an ML model of a learned potential predicts that non-crystalline gallium-arsenic-tellurium (14 at.% Ga, 6 at.% As and 80 at.% Te) has a ρ of 5.53 g/cm3. an ML model of a learned potential gives non-crystalline La-Si-Sc-O (cation ratio La:Si:Sc = 51:28:21) a ρ of 4.93 g/cm3. an ML model of a learned potential gives non-crystalline Al₂₃.₆Si₁₇.₁O₃₈.₅N₂₀.₇ a ρ of 2.84 g/cm3. an ML model of a learned potential gives non-crystalline Ta₁₉.₆Si₁₄.₈O₃₉.₃N₂₆.₂ a ρ of 5.72 g/cm3. an ML model of a learned potential gives non-crystalline germanium-antimony-sulfur (3 at.% Ge, 9 at.% Sb and 88 at.% S) a ρ of 2.47 g/cm3. an ML model of a learned potential gives non-crystalline gallium-silicon-tellurium (14 at.% Ga, 15 at.% Si and 71 at.% Te) a ρ of 4.85 g/cm3. an ML model of a learned potential predicts that non-crystalline gallium-silicon-arsenic-selenium (13 at.% Ga, 23 at.% Si, 17 at.% As and 47 at.% Se) has a ρ of 3.85 g/cm3. an ML model of a learned potential gives non-crystalline germanium-arsenic-tellurium-selenium (27 at.% Ge, 24 at.% As, 13 at.% Te and 36 at.% Se) a ρ of 4.58 g/cm3. an ML model of a learned potential predicts that amorphous Ge32Ga38Te30 has a ρ of 5.05 g/cm3. an ML model of a learned potential gives amorphous Si74Al26 oxynitride with 12% N a ρ of 2.44 g/cm3. an ML model of a learned potential predicts that amorphous Ge44Si19Se37 has a ρ of 4.21 g/cm3. an ML model of a learned potential predicts that non-crystalline antimony-tellurium-selenium-sulfur (16 at.% Sb, 55 at.% Te, 6 at.% Se and 23 at.% S) has a ρ of 5.21 g/cm3. an ML model of a learned potential gives amorphous Si78Al22 oxynitride with 7% N a ρ of 2.36 g/cm3. an ML model of a learned potential predicts that non-crystalline Si₂₆Sr₁₆.₇O₃₄.₄N₂₂.₉ has a ρ of 3.52 g/cm3. an ML model of a learned potential gives non-crystalline Si₂₁.₄Sr₂₀.₅O₄₇.₆N₁₀.₅ a ρ of 3.65 g/cm3. an ML model of a learned potential predicts that non-crystalline Y-La-Si-Sr-O (cation ratio Y:La:Si:Sr = 61:26:10:3) has a ρ of 5.09 g/cm3.